Neural-network predictions for known or invented materials:

InBaRbS3 (No. 63) by ML-r²SCAN + SOC => r2SCAN gap with the coupling 2.4 eV
Ir5In2B2P (No. 127) by ML-r²SCAN => daylight through a 10 nm film 24 %
Pb4La3Ni (No. 123) by ML-r²SCAN => width of hyperbolic range 0.00 eV
TaAmO6 (No. 12) by ML-r²SCAN + SOC => r2SCAN gap with the coupling 0.9 eV